In place of calculations or measurements, all entries below give a machine-learned model's estimate of what the named method would yield. Some random noise has been added.

Turning to monolayer MoTe2 containing the N_Mo substitutional defect and the Pd adatom as nearest neighbours, the ML-HSE06 neutral-pair binding energy amounts to 3.28 eV.
The neutral-pair binding energy for a pair of adjacent defects in MgO comprising Se substituting for O and one Fe atom in an interstitial position, according to ML-HSE06, is 1.16 eV.
ML-HSE06 predicts the pair stabilization energy (energy saved by combining two neutral defects into a neutral complex) for GaAs containing the Pd interstitial and the Ag_i defect as nearest neighbours to be about 0.8 eV.
According to ML-HSE06, the defect-pair binding energy (all species neutral, positive for attraction) for the first-neighbour pair formed by the Ni interstitial and Co at an interstitial site in anatase TiO2 equals about 0.5 eV.
